Estimated by a model fitted to DFT

When Co migration by the interstitial mechanism in SiC (F-43m) (3C, charge 0) is calculated with ML-estimated HSE06, the kinetic barrier to long-range diffusion is 1.62 eV.